# Surrogate-model predictions for possibly hypothetical materials (not simulated directly)

a-(Zr0.53Hf0.32Ti0.15)O2 / ML-r2SCAN+rVV10 (remark: a learned potential made the glass) / Young's modulus 140 GPa
GaN channel with an a-Si0.7Mg0.3O1.7 dielectric / ML-r2SCAN with hybrid band edges (remark: a learned potential made the glass; this method failed a lab check) / electron barrier 3.55 eV
Ba3GaSb in P-1 / ML-r2SCAN meta-GGA / mean linear thermal expansion at 300 K 17.5 ppm/K
Fm-3m SrSe(100) on P-3m1 Nd2O2S(0001) / ML-r2SCAN+rVV10 (remark: this method failed a lab check) / work of separation 0.57 J/m²
β-Al0.5In0.5GaO3/β-Al0.25Ga1.75O3 heterostructure, (010) orientation, at the in-plane lattice constant of β-Al1.25In0.25Ga0.5O3 / an ML model of a dielectric-dependent hybrid + SOC (remark: this method failed a lab check) / hole barrier from the first layer into the second 0.23 eV
Si/Si0.96875Ge0.03125 heterostructure, (110) orientation, at the in-plane lattice constant of GaAs / ML-HSE06 + SOC (remark: this method failed a lab check) / electron barrier from the first layer into the second 0.02 eV
H8Li2Mg3 in P1 / ML-r2SCANh / estimated band gap 4.66 eV
Sn solute in Al at 900 K / ML-r2SCAN meta-GGA / free energy of segregation to grain boundaries -0.64 eV